Within ML-r2SCAN, Ti<sub>3</sub>Zn<sub>12</sub>Co<sub>30</sub>Si<sub>16</sub>Rh<sub>3</sub> (Imm2, orthorhombic) is found to have a mean atomic volume of 11.3 Å³ per atom. Within ML-r2SCAN, Pd<sub>8</sub>Ga<sub>2</sub>Te (C2/m, monoclinic) is found to have a solar absorptance α<sub>s</sub> (opaque) of 39.1 %.